Machine-learning estimates (not calculations).

ML-DFT-r2SCAN run on Ca3Ge2Sb4 (P21/c) finished: C13 = 23 GPa